## Pnma SrHfO3(101) on I41/amd YSi2(103)
ML-r²SCAN+rVV10 results
remark: this method failed a lab check
work of separation per unit area: 1.33 J m⁻²

## P-6m2 LiPd(10-10) on Fm-3m TiN(100)
ML-r²SCAN+rVV10 results
remark: this method failed a lab check
work of separation per unit area: 2.00 J m⁻²

## orthorhombic Sc$_{2}$S$_{3}$(001) with a hexagonal WN(0001) overlayer
ML-r²SCAN+rVV10 results
remark: this method failed a lab check
work of separation per unit area: 2.17 J m⁻²

## tetragonal AgInS$_{2}$(110) with a cubic C(111) overlayer
ML-r²SCAN+rVV10 results
remark: this method failed a lab check
work of separation per unit area: 2.27 J m⁻²

## orthorhombic Ca$_{3}$GeO(121) with a tetragonal VNi$_{3}$(001) overlayer
ML-r²SCAN+rVV10 results
remark: this method failed a lab check
work of separation per unit area: 1.91 J m⁻²

## rhombohedral CsICl$_{2}$(01$\bar{1}$2) with a cubic Si(110) overlayer
ML-r²SCAN+rVV10 results
remark: this method failed a lab check
work of separation per unit area: 1.36 J m⁻²

## Pm-3m MgPd(111) on I41/a SrZnF4(001)
ML-r²SCAN+rVV10 results
remark: this method failed a lab check
work of separation per unit area: 0.98 J m⁻²

## cubic Lu$_{2}$O$_{3}$(100) with a cubic ScPt(110) overlayer
ML-r²SCAN+rVV10 results
remark: this method failed a lab check
work of separation per unit area: 2.00 J m⁻²

## tetragonal AgAlSe$_{2}$(101) with a monoclinic Al$_{2}$O$_{3}$(100) overlayer
ML-r²SCAN+rVV10 results
remark: this method failed a lab check
work of separation per unit area: 0.46 J m⁻²

## tetragonal Nb$_{4}$O$_{5}$(100) with an orthorhombic GdAlO$_{3}$(100) overlayer
ML-r²SCAN+rVV10 results
remark: this method failed a lab check
work of separation per unit area: 2.52 J m⁻²

## trigonal HfS$_{2}$(0001) with a hexagonal InN(11$\bar{2}$0) overlayer, coincidence cell 2
ML-r²SCAN+rVV10 results
remark: this method failed a lab check
work of separation per unit area: 0.40 J m⁻²

## Pbca HfO2(010) on Pnnm PtGe2(101)
ML-r²SCAN+rVV10 results
remark: this method failed a lab check
work of separation per unit area: 1.36 J m⁻²

## cubic In$_{2}$O$_{3}$(110) with a tetragonal LaCuOSe(102) overlayer
ML-r²SCAN+rVV10 results
remark: this method failed a lab check
work of separation per unit area: 1.42 J m⁻²

## Im-3m Li(110) on P212121 As2O5(101)
ML-r²SCAN+rVV10 results
remark: this method failed a lab check
work of separation per unit area: 5.02 J m⁻²

## cubic Cu$_{3}$TaS$_{4}$(100) with a cubic TiRu(111) overlayer
ML-r²SCAN+rVV10 results
remark: this method failed a lab check
work of separation per unit area: 2.22 J m⁻²

## half-Heusler YPtSb(110) with an orthorhombic Ge$_{2}$ON$_{2}$(010) overlayer
ML-r²SCAN+rVV10 results
remark: this method failed a lab check
work of separation per unit area: 2.11 J m⁻²